Surrogate-model predictions

surrogate HSE06 run on monoclinic HfO2, nearest-neighbor pair of an O_i interstitial and Fe in place of one Hf atom finished: neutral-state association energy = 0.71 eV
ML-predicted HSE06 run on wurtzite GaN, C interstitial directly beside Si substituting for Ga finished: complex binding energy, Si_Ga(+1) + C_i(-1) → Si_Ga–C_i(0) = 1.05 eV
ML-predicted HSE06 run on β-Ga2O3, Mn_i-Mn_i complex finished: binding energy of the +1 complex = 0.66 eV